Estimates for ideal, clean interfaces

[estimated r²SCAN+rVV10] rock-salt NdTe(100)/orthorhombic ThSe2(001) interface (remark: this method failed a lab check: work of separation): work of separation = 0.86 J/m²
[estimated r²SCAN+rVV10] trigonal Ti2O(0001)/orthorhombic RuGa2(001) interface (remark: this method failed a lab check: work of separation): work of separation = 4.36 J/m²
[estimated r²SCAN+rVV10] cubic TaN(100)/cubic GaAs(110) interface (remark: this method failed a lab check: work of separation): work of separation = 1.21 J/m²
[estimated r²SCAN+rVV10] P-3m1 Nd2O2S(0001) on I4/mmm Ca4Sb2O(001): work of separation = 0.58 J/m²
[estimated r²SCAN+rVV10] fluorite-type NiSi2(111)/cubic FeRh(110) interface: work of separation = 3.2 J/m²
[estimated r²SCAN+rVV10] bcc Mo(110)/cubic Ir(111) interface: work of separation = 6.13 J/m²
[estimated r²SCAN+rVV10] rhombohedral ZrCl2(0001)/cubic InP(100) interface: work of separation = 0.25 J/m²
[estimated r²SCAN+rVV10] Cmcm BaPd(010) on Fd-3m LaNi2(111): work of separation = 1.16 J/m²